Neural-network predictions for real and hypothetical materials (not simulated directly).

| Formula | Space group | Case | Functional | Remark | Result |
|---|---|---|---|---|---|
| tetragonal MgMnPd14 | P4/mmm | - | ML-DFT-PBEsol | - | estimated energy band gap 0.00 eV |
| triclinic Tl2Li2SnO4(101) surface | P-1 | from the bulk band edges | ML-hybrid DFT (HSE06) | - | ionization energy 5.12 eV |
| Fm-3m CoSi2(110) on F-43m InP(110) | - | - | ML-r2SCAN+rVV10 with HSE06 band edges | this method failed a lab check | n-type barrier height 0.22 eV |
| amorphous La88Lu12 oxide | - | - | ML-r2SCAN with HSE06's shift | a learned potential made the glass; this method failed a lab check | estimated Tauc-plot optical bandgap 4.84 eV |
| triclinic LaCuW2O8 | P-1 | - | ML-hybrid DFT (HSE06) | without LO-TO splitting | highest Γ-point phonon frequency 946 1/cm |
| monoclinic Ba2CrNbS6 | C2/m | - | ML-hybrid DFT (HSE06) | - | optical permittivity ε_opt 9.2 |
| cubic Li2S (110)/tetragonal Ca2ZnN2 (001) interface | - | - | ML-r2SCAN+rVV10 | this method failed a lab check | interfacial work of separation 0.71 J/m2 |
| monoclinic Zr6TaBeSi2Rh2 | Cm | - | ML-DFT (r2SCAN) | - | K_0 145 GPa |
| amorphous silicon zinc oxynitride (Zn/(Si+Zn) = 0.18, N/(N+O) = 0.09) | - | - | ML-DFT (r2SCAN) | a learned potential made the glass | dielectric constant κ (static) 5.20 |
| La10SnBiAs8 | R-3m | (11-23) surface | an ML model of the study of adsorption in HSE06+D4 (starting from r2SCAN's structures) | - | H* adsorption energy ΔE_ads (hybrid DFT, HSE06+D4) -0.38 eV |
| PbTm3MgSb3O14 | R-3m | temperature: 300 | ML-DFT (r2SCAN) | - | κ_L (avg., isotopically pure, 300 K, r2SCAN-BTE) 2.14 W/(m·K) |
| trigonal Si3N4 (silicon nitride) | P31c | - | ML-DFT (r2SCAN) | - | high-frequency dielectric constant ε_∞ (r2SCAN) 4.02 |
| orthorhombic Ga2S2Se | C222_1 | Mg_Ga | an ML model of the study of a defect (r2SCAN+rVV10, against HSE06's band edges, with one trapped carrier's self-interaction removed) | further charges may be stable | mid-gap defect formation energy in the most favourable chemical-potential limit 0.55 eV |
| orthorhombic Y3Pd2Si | Cmcm | - | ML-DFT (r2SCAN) | - | formation energy from the elements -0.87 eV atom⁻¹ |
| a-Hf0.72Te0.28O2 | - | - | ML-r2SCAN with HSE06's shift | a learned potential made the glass; this method failed a lab check | estimated Tauc-plot optical bandgap 4.12 eV |
| monoclinic Sr4ON2 | C2/m | - | ML-hybrid DFT (HSE06) | - | estimated energy band gap 1.24 eV |